Estimates for ideal, clean interfaces

At the ML-r2SCAN+rVV10 level, Pt2Si(112) on a Cu(100) substrate shows a work of separation W_sep of 3.13 J/m^2.
According to ML-r2SCAN+rVV10, Pd(100) on a TaON(100) substrate (remark: this method failed a lab check: work of separation) has a work of separation W_sep of 1.34 J/m^2.
According to ML-r2SCAN+rVV10, R-3m Sr2NBr(0001) on R-3m YOF(0001) has a work of separation W_sep of 0.22 J/m^2.
According to ML-r2SCAN+rVV10, NiTe2(0001) on a NbSi2(10-10) substrate has a work of separation W_sep of 1.69 J/m^2.